Machine-learned estimates follow: all values approximate what the named method would give, and none is a calculation or measurement. Some random noise has been added.

Next is interstitial Ti bound to the Te2V cluster in germanium (remark: all defects neutral), where surrogate HSE06 puts the stepwise interstitial binding energy at 2.02 eV.
For the pair binding energy for neutral defects (> 0 is attractive) of As on Si's site next to Y on Si's site in diamond cubic Si (Fd-3m), surrogate HSE06 yields about 1.9 eV.
Entry for interstitial H next to interstitial Na in beta-Si3N4 (P63/m): surrogate HSE06 E$_b$ (neutral defects, positive means attraction) = 0.99 eV.
The surrogate r2SCAN work of separation after relaxation for Ti₅Si₃(101̄0) covered first with N impurities at 8.6e14 cm⁻² and then with Ag(111) (remark: not checked against measurements) is about 1.2 J/m^2.
Q: What is the surrogate r2SCAN interface segregation energy (lowest-energy interface site minus semiconductor bulk site) for Be at a site normally held by Ge at an interface site in the Mo₃Ge/Ge(111) stack (remark: an idealized interface)? A: -1.48 eV.
Within surrogate r2SCAN, the segregation energy (dopant energy at the best interface site minus that inside the semiconductor) for an interface between VGe₂ and Si(001) containing a substitutional Sb atom (remark: an idealized interface) comes to -0.89 eV.
Entry for the Ir(111)/RuO₂(101) stack with N at a dose of 1.0e15 cm^-2 between the layers (remark: not checked against measurements): surrogate r2SCAN work of separation (relaxed separated slabs minus the joined interface, per unit area, with the impurity on its preferred side) = 0.8 J/m^2.
For the binding energy (neutral defects, positive = bound) of the hydrogen–scandium complex (H_S–Sc_Zn) in cubic ZnS, surrogate HSE06 yields 1.98 eV.
For LuSi on SiGe(001) with one Zr atom in an interstitial position at the interface (remark: an idealized interface), the solute segregation energy (energy with the dopant at its preferred interface site less that with it in the semiconductor) at the surrogate r2SCAN level of theory is about -1.97 eV.
When an interstitial Fe atom bound to a cluster of four Bi substituted next to a vacancy in diamond cubic Si (Fd-3m) is treated with surrogate HSE06, the interstitial binding energy (relative to the existing neutral cluster and a distant neutral interstitial, positive if bound) is 0.63 eV.
In the case of the gold-zinc pair (AuSi–ZnGe) in zinc-blende SiGe (F4̄3m, no. 216, modeled as an ordered alloy), the binding energy Eb for neutral pair from neutral constituents (energy cost of separating the pair) from surrogate HSE06 is about 0.9 eV.
At the surrogate HSE06 level, the binding energy (positive if they attract) (between neutral defects) for an interstitial hydrogen atom neighboring substitutional sodium on the gallium site in cubic AsGa is 2.46 eV.
Evaluating the relaxed adhesion energy (work per area to split the interface, minimized over which surface keeps the impurity) for Ag(111) on La₂SiO₅(1̄01) with a sheet density of 8.3e14 S atoms per cm² between them (remark: not checked against measurements) with surrogate r2SCAN gives about 0.1 J/m^2.
System: a complex of a substitutional Ta atom and Zn in an interstitial position in diamond cubic silicon (No. 227); functional: surrogate HSE06; E_bind for neutral pair from neutral constituents (positive means attraction): about 1.4 eV.
The relaxed film-substrate work of separation that surrogate r2SCAN+rVV10 assigns to the Pd(111)/RuO₂(110) interface after the addition of P at a dose of 2.6e14 cm^-2 (remark: this method has passed no lab check, and failed one on pairs that react) is about 1.54 J/m^2.
What does surrogate HSE06 give for the binding energy of the complex (neutral defects, positive if bound) of a vanadium substitutional neighboring a vanadium substitutional in Ge? 1.6 eV.
For the binding energy (positive if they attract) (between neutral defects) of the (Nb_i–Li_i) defect complex in Ge (germanium), surrogate HSE06 yields 1.0 eV.
